README: all listed values are machine-learned estimates of what the stated method would give and should not be cited as calculations or measurements. Some random noise has been added.

Going by ML-estimated r²SCAN, the interface segregation energy (referenced to the dopant inside the semiconductor, negative if the best interface site attracts it) for substitutional Te at the interface of Pt₂Ge on Si (111) (remark: an idealized interface) should be about -1.7 eV.
The table lists the ML-estimated r²SCAN segregation energy (dopant energy at the best interface site minus that inside the semiconductor) for the Ru interstitial at the plane of contact between Sr (fcc) and Ge (111) (remark: an idealized interface) as -2.45 eV.
The short answer is that the ML-estimated r²SCAN interface segregation energy (referenced to the dopant inside the semiconductor, negative if the best interface site attracts it) for the Ni₃Sn₄ (relaxed from COD 2106093)/Ge (110) heterointerface hosting one Zn atom in an interstitial position (remark: an idealized interface) is -1.7 eV.
This section concerns interstitial W at the boundary between SiGe (110) and a film of Y₃Si₅ (AlB2 type with ordered vacancies) (remark: an idealized interface), whose segregation energy (final minus initial energy as the dopant leaves the semiconductor interior for the best interface site) in ML-estimated r²SCAN is -2.3 eV.
With the ML-estimated r²SCAN functional, the segregation energy per dopant atom for the a-Sc₀.₉Al₀.₁O₁.₅/Si (001) interface with the Be-on-Si substitution (remark: an idealized interface; a learned potential made the glass) works out to about -0.4 eV.
With exchange and correlation described by ML-estimated r²SCAN, the bulk-to-interface segregation energy for one C atom in an interstitial position at the interface between PdGe and Si (111) (remark: an idealized interface) is -1.33 eV.
Here the dopant segregation energy (best interface site relative to the semiconductor interior, negative if the interface is preferred) for one Nb atom in an interstitial position at the Cd/Ge (001) interface (remark: an idealized interface) is given by ML-estimated r²SCAN as about -1.99 eV.
With the ML-estimated r²SCAN functional, the interface segregation energy for a single Ga atom replacing Si in the interfacial region of CoSi₂ (fluorite type)/Si (110) (remark: an idealized interface) works out to -0.6 eV.
The table lists the ML-estimated r²SCAN segregation energy (minimum dopant energy over interface sites minus its energy within the semiconductor) for the CaAl₂ (relaxed from COD 1010450)/Si (001) heterointerface hosting Ge on a host lattice site (remark: an idealized interface) as -0.03 eV.
As for an interface between Ta and Si (001) containing Te on the Si sublattice (remark: an idealized interface), the energy of segregation (dopant at the optimal interface site minus dopant in the semiconductor) with ML-estimated r²SCAN comes out at about -1.7 eV.
This section concerns an interface between a-La₀.₈Si₀.₂O₁.₆ and Si (001) containing the S_i defect (remark: an idealized interface; a learned potential made the glass), whose dopant segregation energy (best interface site relative to the semiconductor interior, negative if the interface is preferred) in ML-estimated r²SCAN is about -4.04 eV.
The predicted interface segregation energy (lowest-energy interface site minus semiconductor bulk site) for substitutional As at the interface between Ti₃Cu₄ and Si (001) (remark: an idealized interface), using ML-estimated r²SCAN, is -0.9 eV.
The predicted minimum segregation energy (interface minus semiconductor interior, at the most favourable site) for In at a site normally held by Si where W (bcc) meets Si (111) (remark: an idealized interface), using ML-estimated r²SCAN, is about -1.11 eV.
For one W atom in an interstitial position at the interface that Ge (110) forms with Cu (remark: an idealized interface), we find the ML-estimated r²SCAN energy of segregation (dopant at the optimal interface site minus dopant in the semiconductor) to be -2.2 eV.
Method: ML-estimated r²SCAN; property: interface segregation energy (lowest-energy interface site minus semiconductor bulk site); structure: In substituting for Si at the interface of SiGe (110) with an overlayer of ScSi (CrB type) (remark: an idealized interface); value: -0.7 eV.
For a single Pd interstitial at the interface that Ge (110) forms with TiSi₂ (remark: an idealized interface), we find the ML-estimated r²SCAN segregation energy per atom (most stable interface position minus a position inside the semiconductor) to be -1.8 eV.
Method: ML-estimated r²SCAN; property: minimum segregation energy (interface minus semiconductor interior, at the most favourable site); structure: interstitial Na at the interface between Er₃Si₅ and Ge (001) (remark: an idealized interface); value: -0.83 eV.
For the best-site segregation energy of Te on a host lattice site placed at the ScRu-on-Si (111) interface (remark: an idealized interface), ML-estimated r²SCAN yields about -1.36 eV.
